Estimates from a network trained on simulations for possibly hypothetical materials (not simulated directly).

Q: What does ML-r2SCAN+rVV10 give for the (101) face of BiMg2O2(PO4) in Cmcm?
A: The surface energy per unit area is 1.1 J/m^2.

Task: estimate the ML-r²SCAN result for CuZr2N3 in P6_3/mmc.
Answer: predicted band gap Eg 1.3 eV

Task: estimate the ML-r2SCAN+U result for Mn2P4O13 in P2_1/c.
Answer: CBM effective mass 8 mₑ

Q: What does ML-r²SCAN give for the (211) face of Pt2NiGe3 in Pn-3m?
A: The work function Φ is 4.8 eV.